Surrogate-model predictions

Task: estimate the surrogate HSE06 result for the S_O–Mg_Al complex in theta-Al2O3.
Answer: complex binding energy (energy cost of separating the pair) for Mg_Al′ + S_O^× ⇌ (Mg_Al–S_O)′ 0.09 eV

Task: estimate the ML-HSE06 result for the Fe_i–Fe_i complex in monoclinic HfO2 (space group No. 14) (remark: shallow levels aren't counted).
Answer: E(+/0) - E_VBM 3.59 eV